Estimates, from a fitted model

For each compound: ML-estimated electrical resistivity [μΩ·cm]; ML-estimated volume per atom [Å³]; ML-estimated thermal conductivity [W m⁻¹ K⁻¹]; ML-estimated Debye temperature [kelvin]
Ca3Si13Ir4 [Pm-3n]: 168, 16.69, 8.4, 390
MgTa2C [P63/mmc]: 30.9, 14.96, 33.0, 380
Al0.01In0.99Bi3O0.87: 136, 26.5, 5.8, 120
BaZn3: 70, 23.6, 11.8, 220
orthorhombic Mn2Ge [Pnma]: 234, 13.60, 6.5, 370
NiGa2Si2: 18.9, 15.01, 42.7, 400
Sn13Ir4Pt3: 39.4, 21.1, 20.7, 210
PdZrGe: 257, 16.92, 5.6, 380
GaFeRh2: 24.4, 13.44, 35.7, 330
Nb2Hf: 53, 19.53, 17.2, 190
tetragonal SnNbAs [P4/nmm]: 221, 19.19, 6.7, 320
B2Fe2DyC: 92, 10.90, 17.0, 500
Bi3TbSe: 113, 30.3, 7.3, 140
Nb2Sb: 118, 19.15, 9.6, 300
Ta2Ge: 86, 16.66, 13.6, 350
In0.93Sn0.07: 22.0, 26.4, 34.0, 120
Eu2Co5As5: 96, 17.05, 10.8, 260
CaFe2As1.96P0.04: 287, 17.14, 2.98, 250
cubic Mg0.92Mn0.08 [Im-3m]: 28.3, 22.4, 28.1, 380
SrGe3Ir: 45.5, 20.0, 18.5, 260
CuGaEu: 58, 21.9, 14.9, 220
VMoLaO: 191, 16.78, 3.98, 300
NbAsCd: 215, 18.48, 4.46, 260
hexagonal Ca3P [P63/mcm]: 25.4, 33.1, 14.2, 300